ML estimates for materials that may not exist (not first-principles results).

formula  space group  system  method  defect formation enthalpy ΔHf [eV]
MgGeS2  R-3m, #166  neutral S vacancy, in the sulfur-rich limit  ML-r2SCAN  2.97